Estimates, from a fitted model

Columns: ML-estimated melting point [kelvin]; ML-estimated shear modulus [GPa]
Ba2CeTiO6 (barium cerium titanium oxide): 2322 72
Ce3Pb3Sc5: 1601 27.1
PtAg5 intermetallic: 1293 40.0
elemental fluorine (F) (Cmce): 75.6 3.34
Li3NdNiBi3 intermetallic: 1159 23.3
B2BeO4: 1534 133
YAl4 intermetallic: 1347 35.5
diphosphorus trisulfide (P2S3): 576 11.0
La2Sn intermetallic: 1815 25.6
BEu3: 1056 11.8
Pm2Te3: 1831 27.7
SmBiO3 (samarium bismuth oxide): 1673 41.1
Sc2ZnO4 (scandium zinc oxide): 2346 78
Sr4HgO5 (strontium mercury oxide): 1892 46.5
Br9H2InSr2: 602 7.7
Ba2Li2FeSb3 (barium lithium iron antimonide): 1291 22.7
Sc5In6 intermetallic: 1452 32.3
Fm-3m Tb0.4Gd0.6S1.007O0.015: 2409 47.3
CrSe2: 1322 27.4
Cs1.47Rb0.53: 312 0.80
YbPt3Ge (ytterbium platinum germanide): 1669 55
thallium tin triiodide (TlSnI3): 575 8.0
H8O6Pb: 558 16.9
dibarium germanate (Ba2GeO4): 1880 34.3
Ir3Se8: 1366 59
RbMn4Tl2BiO11: 1438 55
Al2CaCs2MoO8: 1497 24.9
Ag3Bi2O17P5: 1096 31.1
As2NaS6Y: 895 16.4
TaRh2: 2083 94
Nb5Cu3 intermetallic: 1573 63
K2PdI6 (potassium palladium iodide): 625 4.95